Estimated by a model fitted to DFT

When Be on Si's site next to Re on Si's site in Si2N2O (Cmc21) is calculated with ML-estimated HSE06, the Eb for neutral pair from neutral constituents (positive means attraction) is 4.33 eV. We ran surrogate HSE06 on the rhenium-yttrium pair (Re_Mo–Y_Mo) in 2H-MoS2 and found that its Eb for Re_Mo• + Y_Mo′′ → (Re_Mo-Y_Mo)′ (positive means attraction) is 0.97 eV.